Estimates for ideal, clean interfaces

surrogate r2SCAN+rVV10 predicts that tetragonal Mo3B2 (110)/cubic HfO2 (110) (remark: this method failed a lab check: work of separation) has a W_sep of 2 J m⁻². surrogate r2SCAN+rVV10 predicts that Fm-3m La(100) on Cmcm ScGe2(010) has a W_sep of 3 J m⁻². surrogate r2SCAN+rVV10 gives fcc Cu (100)/zircon-type CaCrO4 (101) (remark: this method failed a lab check: work of separation) a W_sep of 0.8 J m⁻². surrogate r2SCAN+rVV10 predicts that cubic MgAu (110)/trigonal TiTe2 (0001) has a W_sep of 0.9 J m⁻².